Estimates from a network trained on simulations for known or invented materials (not first-principles results)

ML-DFT-r2SCAN predicts that hexagonal Fe$_3$H$_8$Rh$_7$ in #194 has an abs. cross section per particle volume (small sphere in water, 400–700 nm) of 14.3 μm²/μm³. ML-DFT-r2SCAN predicts that La6EuP2Se3 in C2/m has an abs. cross section per particle volume (small sphere in water, 400–700 nm) of 13.2 μm²/μm³. ML-DFT-r2SCAN predicts that orthorhombic Ba$_2$In$_5$Ga$_5$ in #47 has an abs. cross section per particle volume (small sphere in water, 400–700 nm) of 11.6 μm²/μm³. ML-DFT-r2SCAN predicts that InMo6Se2S6 in R-3 has an abs. cross section per particle volume (small sphere in water, 400–700 nm) of 7.45 μm²/μm³.